Surrogate-model predictions

CrSb(0001)/MgTiO3(01-12) interface; estimated r²SCAN+rVV10 (remark: this method failed a lab check: work of separation); separation work 1.75 J m⁻²
P4/mmm MnIr(110) on Pm-3m BaNbO3(110); estimated r²SCAN+rVV10; separation work 1.84 J m⁻²
SrGa4(101)/ZnTe(110) interface; estimated r²SCAN+rVV10 (remark: this method failed a lab check: work of separation); separation work 0.64 J m⁻²
WP2(010)/TiC(100) interface; estimated r²SCAN+rVV10; separation work 1.8 J m⁻²
CuSe2(010)/CsS(011) interface; estimated r²SCAN+rVV10 (remark: this method failed a lab check: work of separation); separation work 0.32 J m⁻²
Pm-3n Nb3Au(100) on Fm-3m HfN(100); estimated r²SCAN+rVV10; separation work 2.92 J m⁻²
TaIr3(100)/RbGeI3(100) interface; estimated r²SCAN+rVV10 (remark: this method failed a lab check: work of separation); separation work 1.72 J m⁻²
AlGaN2(010) [wurtzite (10-10)]/Sr2Si(001) interface; estimated r²SCAN+rVV10; separation work 1.39 J m⁻²